Machine-learning estimates, not calculations

crystal & theory & remark & work of separation W$_{sep}$ [J/m²] \\
\hline
platinum(111)/strontium selenide (100) & ML-predicted r2SCAN+rVV10 & this method failed a lab check: work of separation & 1.31 \\
RbHoS$_{2}$(10$\bar{1}$4)/arsenic triselenide (010) & ML-predicted r2SCAN+rVV10 & - & 0.34 \\
I41md NbAs(103) on Fm-3m Ar(100) & ML-predicted r2SCAN+rVV10 & this method failed a lab check: work of separation & 0.18 \\
zirconium(10$\bar{1}$0)/Ni$_{3}$Sn$_{4}$(100) & ML-predicted r2SCAN+rVV10 & - & 4.04 \\
P42/nmc ZrO2(001) on P63mc InN(10-10) & ML-predicted r2SCAN+rVV10 & - & 1.28 \\
Pt$_{6}$Si$_{5}$(001)/lanthanum hexaboride (111) & ML-predicted r2SCAN+rVV10 & - & 2.33 \\
Pd$_{2}$B(010)/molybdenum(100) & ML-predicted r2SCAN+rVV10 & - & 4.03 \\
Fm-3m CoSi2(111) on R-3m BaTiF6(11-20) & ML-predicted r2SCAN+rVV10 & this method failed a lab check: work of separation & 0.42 \\
P42/mnm TiO2(100) on I4/mmm Ca4Bi2O(001) & ML-predicted r2SCAN+rVV10 & - & 0.97 \\
Fm-3m La(110) on Im-3m Mo(110) & ML-predicted r2SCAN+rVV10 & - & 2.99 \\
potassium(110) on an yttrium orthoaluminate (010) substrate & ML-predicted r2SCAN+rVV10 & this method failed a lab check: a work of adhesion's change between two substrates & 1.48 \\
Pt$_{3}$Ge$_{2}$(101)/tin telluride (111) & ML-predicted r2SCAN+rVV10 & this method failed a lab check: work of separation & 0.96 \\
Pbcm PbO(100) on P42/mnm TiO2(101) & ML-predicted r2SCAN+rVV10 & - & 0.38 \\
P63/mmc Sr(10-10) on P42/mnm GeO2(100) & ML-predicted r2SCAN+rVV10 & this method failed a lab check: work of separation & 2.41 \\
palladium(110)/copper gallium oxide (01$\bar{1}$2) & ML-predicted r2SCAN+rVV10 & this method failed a lab check: work of separation & 1.65 \\
magnesium(0001)/strontium chloride (111) & ML-predicted r2SCAN+rVV10 & this method failed a lab check: work of separation & 0.14 \\
titanium dioxide (112) [I4$_{1}$/amd]/potassium magnesium fluoride (100) & ML-predicted r2SCAN+rVV10 & - & 0.71 \\
manganese antimonide (10$\bar{1}$0)/titanium carbide (100) & ML-predicted r2SCAN+rVV10 & - & 1.53 \\
nickel(II) sulfide (02$\bar{2}$1)/palladium ditelluride (0001) & ML-predicted r2SCAN+rVV10 & - & 0.87 \\
TiTc(110)/platinum(100) & ML-predicted r2SCAN+rVV10 & - & 5.74 \\
magnesium diboride (0001)/iridium triphosphide (110) & ML-predicted r2SCAN+rVV10 & this method failed a lab check: work of separation & 2.71 \\
La$_{10}$Si$_{8}$O$_{3}$(10$\bar{1}$0)/Cu$_{2}$SnTe$_{3}$(121) & ML-predicted r2SCAN+rVV10 & - & 1.8 \\
cobalt monosilicide (110)/FeAl$_{6}$(100) & ML-predicted r2SCAN+rVV10 & - & 2.95 \\
lanthanum(111) on a potassium bromide (110) substrate & ML-predicted r2SCAN+rVV10 & this method failed a lab check: a work of adhesion's change between two substrates & 0.54 \\
Pm-3m HfRu(111) on Fm-3m K2Te(111) & ML-predicted r2SCAN+rVV10 & this method failed a lab check: work of separation & 0.96 \\
Pt$_{3}$Ge$_{2}$(100)/YMg(110) & ML-predicted r2SCAN+rVV10 & - & 3.59 \\
polonium(100)/HfRu(100) & ML-predicted r2SCAN+rVV10 & - & 2.76 \\
Rh(111) on WSi2(101) (molybdenum disilicide structure) & ML-predicted r2SCAN+rVV10 & this method has passed no lab check, and failed one on pairs that react & 4.7 \\
magnesium diboride (10$\bar{1}$0)/titanium nitride (100) & ML-predicted r2SCAN+rVV10 & - & 3.8 \\
potassium(110)/hafnium dodecaboride (111) & ML-predicted r2SCAN+rVV10 & - & 1.71 \\
Sr$_{2}$ZnN$_{2}$(001)/NdSF(001) & ML-predicted r2SCAN+rVV10 & - & 0.98 \\
Sb$_{2}$Te(0001)/YCo$_{5}$(0001) & ML-predicted r2SCAN+rVV10 & - & 2.23 \\